Output of a DFT surrogate for known or invented materials (not first-principles results).

Calculations on K(110)/MgTiO$_3$(0001) (ilmenite structure) with ML-r²SCAN+rVV10 (remark: this method failed a lab check) yield a work of separation of 0.9 J/m². Calculations on MnTl$_{12}$CuTe$_4$S$_4$ (space group Cmcm, #63) with ML-DFT-HSE06 yield an estimated band gap of 0.0 eV. Calculations on O-site N in Dy(BrO$_3$)$_3$ (space group P2$_1$/c, #14) with ML-DFT-HSE06 (remark: further charges may be stable; 4f levels left out) yield a transition level above valence band (+1/0) of 2.0 eV. With ML-DFT-HSE06, we obtain for Ta on Si's site in Na2Si2O5 (space group Pbcn) (remark: further charges may be stable) a transition level above valence band (+1/0) of 4.9 eV.